Calculated results with some random noise added

approximate HSE06 run on monoclinic HfO2, substitutional Ba on the Hf site and Ca at a site normally held by Hf on neighbouring sites finished: pair binding energy for a Fermi level at the conduction band's bottom = -0.5 eV
approximate HSE06 run on α-Al2O3, N at an O site finished: (+3/+2) level measured from the valence band maximum = 0.87 eV